Throughout this document, values are a machine-learned model's estimates of what the named functional would produce, not calculations or measurements. Some random noise has been added.

Estimated work of separation after relaxation for a layer of Sc(0001) on a substrate of CrB-type VB(101) with Cl impurities at 5.9e14 cm⁻² sandwiched between them (remark: this method has passed no lab check, and failed one on pairs that react) (estimated r2SCAN+rVV10): 2.1 J/m2.
Note that the estimated HSE06 neutral-pair binding energy (positive when the pair is more stable than its separate neutral parts) for Ge containing one Fe atom in an interstitial position and the Br_Ge substitutional defect as nearest neighbours is 1.8 eV.
We consider an extra S atom between lattice sites paired with substitutional Zr on the Si site at nearest-neighbour distance in α-quartz SiO2 (remark: all defects neutral), for which the estimated HSE06 defect-pair binding energy is 1.3 eV.
The estimated HSE06 value of the defect-pair binding energy for interstitial Cl as a nearest neighbour of the B interstitial in silicon (remark: all defects neutral) is 0.7 eV.
What does estimated HSE06 give for the pairwise binding energy of the first-neighbour pair formed by the P-on-Al substitution and a single Ti interstitial in Al2O3 (C2/m) (remark: all defects neutral)? about 3.7 eV.
If estimated HSE06 is used for interstitial Co and the Nb_i defect side by side in germanium (remark: all defects neutral), the resulting binding energy is about 1.20 eV.
The short answer is that the estimated HSE06 capture energy (drop in energy on adding one neutral interstitial to the neutral cluster) for a single C interstitial attached to a single In4V defect in Ge is about 3.12 eV.
Note on MgF2(110) (rutile structure) covered first with Cr at 0.58 monolayer coverage and then with Al(111) (remark: this method failed a lab check: a work of adhesion's change between two substrates): relaxed work of separation (impurity left on the energetically preferred surface) with estimated r2SCAN+rVV10 is 0.8 J/m2.
[estimated HSE06] The neutral binding energy (referenced to the two isolated neutral defects, positive if pairing is favoured) for the first-neighbour pair formed by an interstitial Mo atom and a single B interstitial in silicon is about 1.9 eV.
At the estimated r2SCAN level, the interface segregation energy (referenced to the dopant inside the semiconductor, negative if the best interface site attracts it) for Ga at a site normally held by Ge located at the Ge(001)/alpha-FeSi2 boundary (remark: an idealized interface) is -0.66 eV.
Estimated binding energy for the vanadium adatom as a nearest neighbour of one O atom adsorbed on the sheet in monolayer WSe2 (remark: all defects neutral) (estimated HSE06): 3.4 eV.
Estimated r2SCAN | an interface between ZrSi2 (C49) and Ge(110) containing H at an interstitial site (remark: an idealized interface) | best-site segregation energy | -1.4 eV
The estimated r2SCAN+rVV10 result for the relaxed separation energy per unit area of the Mo(110)/CrB-type NbB(111) boundary decorated with 4.9 atoms/nm² of N (remark: this method has passed no lab check, and failed one on pairs that react) is 4.2 J/m2.
With the estimated r2SCAN+rVV10 functional, the relaxed separation work (lower of the values for leaving the impurity on the film or on the substrate) for an interface holding 6.5 Al atoms per square nanometre between Nb(110) and Ti-ended Ti2AlN(0001) (211 MAX structure) (remark: this method has passed no lab check, and failed one on pairs that react) works out to 3.16 J/m2.
